# ML estimates for materials that may not exist (not calculations)

Formula, Symmetry, Functional, Result
IO₆Sr₂Tl, R3, ML-r2SCAN shifted to the HSE06 gap, double refraction at long wavelengths 0.0249
SrZnS2, Cmc21, ML-r2SCAN shifted to the HSE06 gap, maximum theoretical PV efficiency for a 0.5-micrometer-thick absorber (direct absorption only) 2.1 %